Formula  Symmetry  System  Theory  Remark  Result
Sn4Se4S  I4/m  -  ML-DFT-r2SCAN  -  formation energy -0.37 eV/atom
cubic spinel Ge2SiN4  -  nitrogen-site vacancy  ML-DD-RSH-CAM  further charges may be stable  transition level above valence band (+1/0) 3.59 eV
Cmcm CaSO4(100) grown on P-31m BaSb2O6(10-11)  -  -  ML-r2SCAN+rVV10  this method failed a lab check  work of separation 0.76 J/m²
Bi2AgLa(110) surface  P4/nmm  -  ML-DFT-r2SCAN  -  work function 3.87 eV